Machine-learning estimates, not calculations

{"compound": "Pm-3m HoHg(110) on Immm Nb3B4(101)", "method": "ML-r2SCAN+rVV10", "work of separation W_sep [J/m2]": 3.2}
{"compound": "film of pyrite-type PdAs2(110) on cubic CuI(110)", "method": "ML-r2SCAN+rVV10", "remark": "this method failed a lab check: work of separation", "work of separation W_sep [J/m2]": 0.93}
{"compound": "Nb(110) bonded to CrB-type YSi(111)", "method": "ML-r2SCAN+rVV10", "remark": "this method has passed no lab check, and failed one on pairs that react", "work of separation W_sep [J/m2]": 2.91}
{"compound": "I4/mmm Ba2ZnN2(001) on Pnma CsPbBr3(010)", "method": "ML-r2SCAN+rVV10", "work of separation W_sep [J/m2]": 0.97}
{"compound": "film of hexagonal WC(10-11) on cubic Pd3Sn(110)", "method": "ML-r2SCAN+rVV10", "work of separation W_sep [J/m2]": 3.85}
{"compound": "film of fcc Cu(110) on rhombohedral RhF3(10-14)", "method": "ML-r2SCAN+rVV10", "remark": "this method failed a lab check: work of separation", "work of separation W_sep [J/m2]": 2.51}
{"compound": "film of cubic PbF2(110) on pyrite-type PtAs2(110)", "method": "ML-r2SCAN+rVV10", "work of separation W_sep [J/m2]": 0.56}
{"compound": "I-42d ZnGeP2(110) on Pnma YF3(010)", "method": "ML-r2SCAN+rVV10", "work of separation W_sep [J/m2]": 0.28}